Throughout this document, values are a machine-learned model's estimates of what the named functional would produce, not calculations or measurements. Some random noise has been added.

For B on a host lattice site at the interface of Si(001) with an overlayer of amorphous TiO2 (remark: an idealized interface; a learned potential made the glass), ML-r2SCAN gives the segregation energy (negative when the best interface site is more stable than a site inside the semiconductor) as -0.5 eV.
Applied to substitutional Al on the Ge site directly beside an interstitial Fe atom in Ge (Fd-3m), ML-HSE06 gives the binding energy (separated minus paired, all defects neutral) as 1.08 eV.
The ML-HSE06 number for the pair binding strength (energy by which the neutral pair lies below its separate neutral constituents) of a vacancy on the Zr sublattice directly beside Se occupying one O site in HfZrO4 (Pc) is about 5.82 eV.
Using ML-HSE06, we find that the defect-pair binding energy (all species neutral, positive for attraction) for Al on the Si sublattice immediately neighbouring interstitial Li in SiGe (F-43m) is 1.5 eV.
